# Values estimated by a neural network (not calculations)

| formula | space group | case | theory | remark | result |
|---|---|---|---|---|---|
| MnPtSbO6 | Pc | - | ML-r2SCAN+U | - | ΔHf -1.43 eV/atom |
| CdCs6Se4 | P63mc | - | ML-r2SCAN meta-GGA | - | hole mass 4.4 mₑ |
| SnSi on top of HfSiO4 | - | - | ML-r2SCAN meta-GGA | a learned potential made the glass | unrelaxed interfacial separation energy per unit area 0.57 J/m2 |
| HfMn14Au2C4 | P4/mbm | neutral C vacancy, C-rich | ML-r2SCAN meta-GGA | - | defect formation enthalpy ΔHf 0.97 eV |